Estimates for ideal, clean interfaces

{"formula": "RuAl(110) (Pm-3m) on an AlAs(100) (F-43m) substrate", "xc": "surrogate r2SCAN+rVV10", "remark": "this method failed a lab check: work of separation", "separation work [J/m^2]": 2.57}
{"formula": "P-6m2 NbN(10-12) on P-6m2 LiPd(10-10)", "xc": "surrogate r2SCAN+rVV10", "separation work [J/m^2]": 3.32}
{"formula": "P6/mmm CoSn(0001) on Fddd RuGa2(001)", "xc": "surrogate r2SCAN+rVV10", "remark": "this method failed a lab check: work of separation", "separation work [J/m^2]": 4}
{"formula": "Pb(100) (Fm-3m) on an InSe(0001) (P63/mmc) substrate", "xc": "surrogate r2SCAN+rVV10", "remark": "this method failed a lab check: work of separation", "separation work [J/m^2]": 0.36}
{"formula": "Cd(0001) (P63/mmc) on a PdCoO2(0001) (R-3m) substrate", "xc": "surrogate r2SCAN+rVV10", "separation work [J/m^2]": 3.24}
{"formula": "ScPtSb(110) (F-43m) on a RbCl(110) (Fm-3m) substrate", "xc": "surrogate r2SCAN+rVV10", "separation work [J/m^2]": 0.81}
{"formula": "LaSn3(100) (Pm-3m) on an YAg(110) (Pm-3m) substrate", "xc": "surrogate r2SCAN+rVV10", "separation work [J/m^2]": 2.03}
{"formula": "ZrB12(111) (Fm-3m) on a Pd13Te3(111) (Fd-3m) substrate", "xc": "surrogate r2SCAN+rVV10", "separation work [J/m^2]": 3.41}
{"formula": "P21/m TaS3(10-2) on I-42d ZnGeAs2(110)", "xc": "surrogate r2SCAN+rVV10", "remark": "this method failed a lab check: work of separation", "separation work [J/m^2]": 0.24}
{"formula": "Pbcn Mo2C(101) on Immm K2PtS2(011)", "xc": "surrogate r2SCAN+rVV10", "remark": "this method failed a lab check: work of separation", "separation work [J/m^2]": 1.18}
{"formula": "R-3m PdCoO2(01-15) on P-3m1 Ti2O(01-11)", "xc": "surrogate r2SCAN+rVV10", "separation work [J/m^2]": 4.11}
{"formula": "TaSe3(001) (P21/m) on a CsPbF3(100) (Pm-3m) substrate", "xc": "surrogate r2SCAN+rVV10", "remark": "this method failed a lab check: work of separation", "separation work [J/m^2]": 0.43}
{"formula": "Fm-3m PtIn2(111) on Fd-3m PrPt2(100)", "xc": "surrogate r2SCAN+rVV10", "separation work [J/m^2]": 2.39}
{"formula": "Ibam Ti6Ge5(010) on Fm-3m Ca(111)", "xc": "surrogate r2SCAN+rVV10", "separation work [J/m^2]": 1.95}
{"formula": "AlSb(110) (F-43m) on a RuTe2(110) (Pa-3) substrate", "xc": "surrogate r2SCAN+rVV10", "separation work [J/m^2]": 1.19}
{"formula": "K2PtCl4(201) (P4/mmm) on a BaPdS2(010) (Cmcm) substrate", "xc": "surrogate r2SCAN+rVV10", "separation work [J/m^2]": 0.45}
{"formula": "Ca(111) coating on Zr-terminated 211 MAX-structured Zr2SnC(0001)", "xc": "surrogate r2SCAN+rVV10", "remark": "this method has passed no lab check, and failed one on pairs that react", "ideal work of separation (W_sep) [J/m^2]": 2.02}
{"formula": "MgMoN2(0001) (P63/mmc) on a ZrCl2(0001) (R3m) substrate", "xc": "surrogate r2SCAN+rVV10", "separation work [J/m^2]": 0.51}
{"formula": "Co2AlSi2(0001) (P-3m1) on a Pd2Si(0001) (P-62m) substrate", "xc": "surrogate r2SCAN+rVV10", "separation work [J/m^2]": 3.03}
{"formula": "YGa2(10-11) (P6/mmm) on an AcH2(111) (Fm-3m) substrate", "xc": "surrogate r2SCAN+rVV10", "separation work [J/m^2]": 1.46}
{"formula": "InN(11-20) (P63mc) on a GaN(111)A (F-43m) substrate", "xc": "surrogate r2SCAN+rVV10", "separation work [J/m^2]": 2.54}
{"formula": "Fd-3m LaRu2(100) on P21/m ZrSe3(001)", "xc": "surrogate r2SCAN+rVV10", "remark": "this method failed a lab check: work of separation", "separation work [J/m^2]": 1.79}
{"formula": "Rh(111) coating on cubic perovskite-structured KMgF3(110)", "xc": "surrogate r2SCAN+rVV10", "remark": "this method failed a lab check: a work of adhesion's change between two substrates", "ideal work of separation (W_sep) [J/m^2]": 0.54}
{"formula": "Cs(100) (Im-3m) on an AgGaSe2(101) (I-42d) substrate", "xc": "surrogate r2SCAN+rVV10", "remark": "this method failed a lab check: work of separation", "separation work [J/m^2]": 1.12}
{"formula": "Na(110) coating on rock salt-structured ZrN(001)", "xc": "surrogate r2SCAN+rVV10", "remark": "this method has passed no lab check, and failed one on pairs that react", "ideal work of separation (W_sep) [J/m^2]": 0.74}
{"formula": "Pnnm In4Se3(010) on Pnma LaYO3(001)", "xc": "surrogate r2SCAN+rVV10", "separation work [J/m^2]": 0.59}
{"formula": "HfO2(110) (Pca21) on a Ho2O3(110) (Ia-3) substrate", "xc": "surrogate r2SCAN+rVV10", "separation work [J/m^2]": 3.2}
{"formula": "Y(0001) coating on anti-anatase-structured Mo2N(100)", "xc": "surrogate r2SCAN+rVV10", "remark": "this method has passed no lab check, and failed one on pairs that react", "ideal work of separation (W_sep) [J/m^2]": 2.91}
{"formula": "CdSnP2(100) (I-42d) on a CaNb2O4(100) (Pbcm) substrate", "xc": "surrogate r2SCAN+rVV10", "separation work [J/m^2]": 1.22}
{"formula": "ThP(100) (Fm-3m) on a CaMg2As2(10-11) (P-3m1) substrate", "xc": "surrogate r2SCAN+rVV10", "remark": "this method failed a lab check: work of separation", "separation work [J/m^2]": 1.2}
{"formula": "NbIr(101) (P4/mmm) on a RbErO2(0001) (R-3m) substrate", "xc": "surrogate r2SCAN+rVV10", "remark": "this method failed a lab check: work of separation", "separation work [J/m^2]": 0.36}
{"formula": "NbAs(001) (I41md) on a PbF2(111) (Fm-3m) substrate", "xc": "surrogate r2SCAN+rVV10", "remark": "this method failed a lab check: work of separation", "separation work [J/m^2]": 1.27}